Within ML-r2SCAN meta-GGA, SiAg8GeSe8 (space group P42nm) is found to have a static permittivity of 13.9.
Sm4Ge2O7Se3 (space group I41/amd) was studied in ML-r²SCANh, where its static permittivity equals 19.0.
CaNiGe2O6 (space group C2/c) was studied in ML-r²SCAN+U, with HSE06's ε∞, where its static permittivity equals 9.2.
SrLaO2Br (space group Cmcm) was studied in ML-r²SCANh, where its static permittivity equals 12.6.
Within ML-r2SCAN meta-GGA, TmGaO3 (space group C2/c) is found to have a static permittivity of 12.0.
BaSO4 (space group C2/c) was studied in ML-r2SCAN meta-GGA, where its static permittivity equals 8.7.
FrCa3BPbSe6 (space group Imma) was studied in ML-r2SCAN meta-GGA, where its static permittivity equals 17.1.
C2H4N4 (space group Cc) was studied in ML-r2SCAN meta-GGA, where its static permittivity equals 3.62.
Within ML-r²SCAN and r²SCAN+rVV10, lithium formate monohydrate (CH3LiO3) is found to have a static permittivity of 3.92.
Within ML-HSE06 hybrid DFT, CoMnSiO4 (space group P-1) is found to have a static permittivity of 9.8.
Within ML-r²SCAN+U and HSE06, LiVSi2O6 (space group C2/c) is found to have a static permittivity of 8.4.
Within ML-r²SCAN and r²SCAN+rVV10, ordered CsTmCdTe1.5S1.5 (space group Cmcm) is found to have a static permittivity of 11.6.
Within ML-r²SCAN+U and HSE06, Ba3Al3TaSi2O14 (space group P321) is found to have a static permittivity of 10.2.
Cd2P2O7 (space group C2/m) was studied in ML-r2SCAN meta-GGA, where its static permittivity equals 9.0.
Within ML-HSEsol, Cs3Ca5SiAs2P (space group P-1) is found to have a static permittivity of 12.9.
AgYP2O7 (space group I4/mmm) was studied in ML-r2SCAN meta-GGA, where its static permittivity equals 9.4.
Zn3SiSn2N6 (space group P2) was studied in ML-r2SCAN meta-GGA, where its static permittivity equals 11.5.
Ag2LiTaS4 (space group Fddd) was studied in ML-r²SCAN and r²SCAN+rVV10, where its static permittivity equals 6.40.
Within ML-r²SCAN and r²SCAN+rVV10, Mg3Ga2Te6 (space group R3) is found to have a static permittivity of 9.3.
Sc3In3As4P2O24 (space group P1) was studied in ML-r2SCAN meta-GGA, where its static permittivity equals 9.6.
HfZrOsPdSb2 (space group I212121) was studied in ML-r²SCAN and r²SCAN+rVV10, where its static permittivity equals 23.5.
BaSiSbO3 (space group C2/m) was studied in ML-r2SCAN meta-GGA, where its static permittivity equals 11.5.
SrAs2O6 (space group P-31m) was studied in ML-r2SCAN meta-GGA, where its static permittivity equals 9.5.
FeZn2S3 (space group Fdd2) was studied in ML-r2SCAN meta-GGA, where its static permittivity equals 9.4.
Within ML-r²SCAN and r²SCAN+rVV10, MgZnCd2Te4 (space group P63/mmc) is found to have a static permittivity of 11.4.
Sr8Bi8O19 (space group P21/m) was studied in ML-r2SCAN meta-GGA, where its static permittivity equals 15.6.
AuAlTe2 (space group I-42m) was studied in ML-r²SCAN and r²SCAN+rVV10, where its static permittivity equals 9.7.
Within ML-r²SCAN+rVV10, H7Si14C14O3 (space group R-3) is found to have a static permittivity of 6.32.
Na2TeO3 (space group P-3) was studied in ML-r2SCAN meta-GGA, where its static permittivity equals 6.9.
CuC4ONCs7F (space group C2/m) was studied in ML-r²SCAN and r²SCAN+rVV10, where its static permittivity equals 8.7.
Within ML-HSE06 hybrid DFT, Fr2SnO3 (space group Cmcm) is found to have a static permittivity of 12.4.
CrP4O12 (space group I4/m) was studied in ML-r²SCAN+U and HSE06, where its static permittivity equals 8.2.